| crystal | symmetry | system | method | surface energy σ [J/m²] |
|---|---|---|---|---|
| (10-10) CaLaSc$_3$Au$_5$ surface | P3m1, trigonal | - | ML-r2SCAN+rVV10 | 1.3 |
| Tl4PbI6 | R-3c | (11-23) surface | ML-r2SCAN | 0.1 |
| (100) SrReB$_4$ surface | Pbam, orthorhombic | - | ML-r2SCAN | 2.1 |
| (111) Ge$_4$Se$_3$S surface | P2/c, monoclinic | - | ML-r2SCAN+rVV10 | 0.3 |
| KZn₉Ba₁₇Sc₉Ge₁₂Si₆ | #25 | (111) surface | ML-r2SCAN+rVV10 | 0.8 |
| (001) Pt$_5$Pb$_7$ surface | I4mm, tetragonal | - | ML-r2SCAN | 0.4 |
| (103) Hf$_5$Te$_2$ surface | I4/mmm, tetragonal | - | ML-r2SCAN+rVV10 | 1.2 |
| (20-1) Zr$_3$Fe surface | C2/m, monoclinic | - | ML-r2SCAN | 1.6 |
| (21-30) AgSb$_2$ surface | P31m, trigonal | - | ML-r2SCAN+D4 | 0.5 |
| (001) Rh$_2$CuAg$_4$ surface | C2/m, monoclinic | - | ML-r2SCAN | 1.0 |
| (021) Al$_3$AsP$_2$ surface | Cmc2$_1$, orthorhombic | - | ML-r2SCAN | 0.9 |
| Nb2GeB2 | Pmmn | (121) surface | ML-PBEsol | 2.2 |
| (010) Ru$_2$TaO$_2$N surface | Amm2, orthorhombic | - | ML-PBEsol | 1.5 |
| Sr2Lu2AlGa5Pt2 | P1 | (100) surface | ML-r2SCAN+rVV10 | 1.3 |
| ZrAuAl5 | P4/mmm | (112) surface | ML-r2SCAN | 1.0 |
| LaLiGe | P63/mmc | (10-13) surface | ML-r2SCAN | 1.0 |
| (10-10) Hf$_4$U$_3$Si$_6$Mo$_{15}$P$_{11}$ surface | R3m, rhombohedral | - | ML-r2SCAN | 2.0 |
| CaZn(CO3)2 | R-3 | (0001) surface | ML-r2SCAN | 0.7 |
| (101) Ge$_3$SbS$_6$ surface | P2$_1$/m, monoclinic | - | ML-r2SCAN+rVV10 | 0.2 |
| Y4Co2Pd5Sn4 | P-42m | (101) surface | ML-r2SCAN | 1.3 |
| NaZnPO$_4$ (sodium zinc phosphate) | P6$_3$, hexagonal | (10-10) surface plane | ML-r2SCAN | 0.7 |
| (110) Be$_4$Cd$_{11}$SnTe$_{16}$ surface | I-42m, tetragonal | - | ML-r2SCAN | 0.3 |
| (011) Mg$_8$Cd$_8$OTe$_3$S$_{12}$ surface | C2, monoclinic | - | ML-r2SCAN | 0.5 |
| (10-1) Zr$_3$TiMo$_8$O$_{32}$ surface | C2, monoclinic | - | ML-r2SCAN | 0.6 |
| (01-12) CuNb$_7$ surface | R-3m, rhombohedral | - | ML-r2SCAN | 2.4 |
| (111) pyrochlore Pb$_4$Ru$_4$O$_{13}$ surface | - | - | ML-r2SCAN+rVV10 | 1.2 |
| (0001) HfSI$_2$ surface | P6$_3$/mmc, hexagonal | - | ML-r2SCAN+rVV10 | 0.1 |
| (201) Ti$_5$InCo$_{10}$Pb$_2$ surface | I-42m, tetragonal | - | ML-r2SCAN | 1.9 |
| MgCuO₂(O₂) | P-1, no. 2 | (001) facet | ML-r2SCAN | 0.4 |
| (102) Tb$_2$TiAlNiAg surface | P4/mmm, tetragonal | - | ML-r2SCAN | 1.4 |
| (11-1) In$_2$NbO$_5$ surface | P2/c, monoclinic | - | ML-r2SCAN | 0.6 |
| (110) LaCr$_2$C$_2$ surface | I4/mmm, tetragonal | - | ML-r2SCAN | 1.5 |